# Estimates from a network trained on simulations (not first-principles results)

[ML-r2SCAN] VW3 in Pm-3n, cubic: plasma energy ħω_p = 5.19 eV
[ML-r2SCAN+rVV10] C14H15Cl2CoO in P-1, triclinic: hole mass = 22.2 m0
[ML-HSE06] BaLa4MoO10 in Pm, monoclinic: electronic part of the relative permittivity (εel) = 4.17
[ML-r2SCAN] AgSn2Sr2 in C2/m, monoclinic: formation enthalpy = -0.64 eV per atom
[ML-r2SCAN] Gd2O7Ti2(31-1) slab in C2/m, monoclinic: surface energy per unit area = 1.03 J/m²
[ML-HSE06 with spin-orbit coupling where it matters, averaged at 300 K, over all directions] orthorhombic Cu2S4SiZn: direction-averaged hole mass from HSE06 = 0.96 m0
[ML-r2SCAN+U] NiO6SiTl2 in P21/c, monoclinic: K0 = 180 GPa
[ML-r2SCAN] amorphous SiO2/HfO2 stack with an oxide layer whose cations are 50% uranium and 50% zirconium (remark: a learned potential made the glass; this method failed a lab check; the HfO2 is largely crystalline): threshold voltage shift = -0.174 V
[ML-r2SCAN+rVV10] Cs2Rb2OCl2 in I4/mmm: hole mass = 1.55 m0
[ML-r2SCAN] AlBiO6Te in P-31c, trigonal (remark: without LO-TO splitting): top zone-centre optical mode = 738 cm⁻¹
[ML-r2SCAN] Ca2O4Si(001) slab in I4/mmm, tetragonal: ionization potential (IP) = 4.03 eV
[ML-r2SCAN] Ge5Ta2Ti4 in P2, monoclinic, neutral V_{Ta} center, tantalum-rich environment: formation energy E_f = 2.24 eV
[ML-r2SCAN+rVV10 with HSE06 band edges] I41/amd Sn(100)/I4mm BaSrTi2O6(100) [perovskite (110)] contact (remark: this method failed a lab check): Ec − EF at the interface = 0.10 eV
[ML-r2SCAN] crystalline Ta3Be/amorphous SiO2 (remark: a learned potential made the glass): unrelaxed interfacial separation energy per unit area = 2.77 J/m²
[an ML model of a dielectric-dependent hybrid with spin–orbit coupling] KTaO3/BiSc0.25Lu0.75O3 interface, coherently strained to (001)-oriented KTa0.75Nb0.25O3 (remark: this method failed a lab check): valence band offset of KTaO3 with respect to BiSc0.25Lu0.75O3 = -1.09 eV
[ML-r2SCAN with HSE06 band edges] NbSn2 deposited on F-terminated diamond(111) (remark: this method failed a lab check): Ec − EF at the interface = 0.70 eV
[ML-r2SCAN] Ba2Al2S5 in Imma: formation enthalpy = -1.82 eV per atom
[ML-r2SCAN+D4] Fe4O11V2 in P321, trigonal: estimated band gap = 1.49 eV
[ML-r2SCAN] Co2NbIn in P4/mmm, neutral Co vacancy, Co-rich: formation energy E_f = 1.05 eV
[ML-r2SCAN+U] F2H3K2MnO8P2 in P21, monoclinic: shear modulus = 17.2 GPa
[ML-r2SCAN, quasi-harmonic to first order] CaGaSi3 in I4mm, tetragonal: αV/3 at 300 K (r2SCAN) = 16.6 ppm/°C
[ML-r2SCAN] Al2CoSi in C2/m, monoclinic: plasma energy ħω_p = 3.93 eV
[ML-r2SCAN] amorphous Se65Al35 oxide (remark: a learned potential made the glass): DC dielectric constant = 7.20
[ML-HSE06] CdInPS in R3m, Tb on Cd's site (remark: further charges may be stable; 4f levels left out): trap level Et − Ev (1+/0) = 1.57 eV
[ML-r2SCAN+rVV10 with HSE06 band edges] P3121 Te(10-10)/R-3c Ga2O3(0001) heterostructure, coincidence cell 2: valence band offset of Te with respect to Ga2O3 = 2.52 eV
[ML-r2SCAN] AlMgSi in Pnma, orthorhombic: K0 = 73 GPa
[ML-r2SCAN] BiInS5Sr2(010) slab in Cmc21, orthorhombic: ionization potential (IP) = 5.89 eV
[ML-r2SCAN] CrTe8Ti3 in Pmmm, orthorhombic: formation enthalpy = -0.68 eV per atom
[ML-HSE06] Ho4Ru2O9 in P6322 (remark: 4f levels left out): estimated band gap = 1.77 eV
[ML-HSE06 with spin–orbit coupling] Si0.09375Ge0.90625/Si on Si0.78125Ge0.21875(001) (remark: this method failed a lab check): valence band offset of Si0.09375Ge0.90625 with respect to Si = 0.85 eV
[ML-r2SCAN] InIrLa2Zn in P21/m, monoclinic: shear modulus = 17.7 GPa
[ML-r2SCAN] Au2Ba2In in C2/c, monoclinic: estimated band gap = 0.00 eV